Neural-network predictions (not simulated directly):

[ML-DFT (r2SCAN)] ScSn10Ge2Pd14 (space group C222): resistivity ρ at 300 K = 27.4 μΩ·cm
[ML-DFT-PBEsol] Tm2CdGe2 (space group I4/mmm): resistivity ρ at 300 K = 33.8 μΩ·cm